Machine-learning estimates, not calculations

formula, method, remark, interface separation energy [J m-2]
Pm-3m ThRh3(100) on P21/c NdSe2(100), estimated r2SCAN+rVV10, this method failed a lab check: work of separation, 2.88
cubic Pd₃Sn (111)/hexagonal Cr₂AlC (0001), estimated r2SCAN+rVV10, -, 4.29
orthorhombic Cr₃C₂ (101)/MAX-phase V₂GaC (101̄0), estimated r2SCAN+rVV10, -, 4.64
Pm-3n Nb3Pt(110) on Pna21 CdP2(100), estimated r2SCAN+rVV10, this method failed a lab check: work of separation, 2.37